Machine-learning estimates, not calculations

Crystal	Functional	Remark	Work of separation [J/m²]
Al(111) [Fm-3m] grown on Sc2C(0001) [P-3m1]	ML-estimated r²SCAN+rVV10	-	2.62
Fe3Al(110) [Fm-3m] grown on Rb2TeCl6(110) [Fm-3m]	ML-estimated r²SCAN+rVV10	this method failed a lab check: work of separation	1.65
AlInP2(100) [P-4m2] [zincblende (110)] grown on InSe(0001) [R3m]	ML-estimated r²SCAN+rVV10	-	0.21
ZrGe2(010) [Cmcm] grown on Ta2Si(211) [I4/mcm]	ML-estimated r²SCAN+rVV10	-	3.39
ScB2(0001) [P6/mmm] grown on ZrRh3(111) [Pm-3m]	ML-estimated r²SCAN+rVV10	-	5.58
TbN(100) [Fm-3m] grown on Ag2ZnSnS4(001) [I-42m]	ML-estimated r²SCAN+rVV10	-	1.01
YSi2(11-20) [P6/mmm] grown on YGa2(10-11) [P6/mmm]	ML-estimated r²SCAN+rVV10	-	1.66
AlN(11-20) [P63mc] grown on InGaN2(010) [Pmc21] [wurtzite (10-10)]	ML-estimated r²SCAN+rVV10	-	2.05
Im-3m Nb(110) on R-3m SmSI(0001)	ML-estimated r²SCAN+rVV10	this method failed a lab check: work of separation	0.79
P21/m Nb2Se3(10-1) on R-3m BaNiF6(10-10)	ML-estimated r²SCAN+rVV10	this method failed a lab check: work of separation	0.65
ScAuSn(110) [F-43m] grown on SnO2(110) [P42/mnm]	ML-estimated r²SCAN+rVV10	-	1.92
film of Mg(0001) on TaN-terminated Ta2N(11−21)	ML-estimated r²SCAN+rVV10	this method has passed no lab check, and failed one on pairs that react	2.54
Cu2ZnSnS4(100) [I-4] grown on MgSc2S4(100) [Fd-3m]	ML-estimated r²SCAN+rVV10	-	1.13
AlTi4N3(0001) [P63/mmc] grown on GaAs(111)A [F-43m]	ML-estimated r²SCAN+rVV10	this method failed a lab check: work of separation	2.99
Pm-3m RuAl(110) on Immm Ti3B4(001)	ML-estimated r²SCAN+rVV10	-	4.1
CdBr2(0001) [P63mc] grown on RbYS2(0001) [R-3m]	ML-estimated r²SCAN+rVV10	-	0.23
Co(10-10) [P63/mmc] grown on Co2FeAl(100) [Fm-3m]	ML-estimated r²SCAN+rVV10	-	4.45
P21/m HfS3(001) on C2/c GdNbO4(010)	ML-estimated r²SCAN+rVV10	-	0.25
Pnnm NiSb2(010) on Fm-3m TiN(100)	ML-estimated r²SCAN+rVV10	-	0.95
Rh(100) [Fm-3m] grown on TbAsO4(110) [I41/amd]	ML-estimated r²SCAN+rVV10	this method failed a lab check: work of separation	1.27
InTe(100) [Fm-3m] grown on Cu3Ge(100) [Pmmn]	ML-estimated r²SCAN+rVV10	-	1.05
P6222 NbSi2(10-11) on Cmcm HfTe5(010)	ML-estimated r²SCAN+rVV10	-	1.02
SrMg(110) [Pm-3m] grown on Pb2ZrTiO6(100) [I4mm] [perovskite (110)]	ML-estimated r²SCAN+rVV10	this method failed a lab check: work of separation	2.34
BaMg2Sb2(0001) [P-3m1] grown on AlGaAs2(100) [P-4m2] [zincblende (110)]	ML-estimated r²SCAN+rVV10	-	0.85